# Properties predicted by machine learning for materials that may not exist (not simulated directly)

Calculations on the BeTe(110) [F-43m]/LiI(100) [Fm-3m] interface with ML-r²SCAN+rVV10 (remark: this method failed a lab check) yield an interfacial work of separation of 0.20 J/m². Calculations on non-crystalline 34Y<sub>2</sub>O<sub>3</sub>·63.9SiO<sub>2</sub>·2Al<sub>2</sub>O<sub>3</sub> with ML-r²SCAN+rVV10 (remark: a learned potential made the glass) yield an E<sub>form</sub> of -3.45 eV per atom.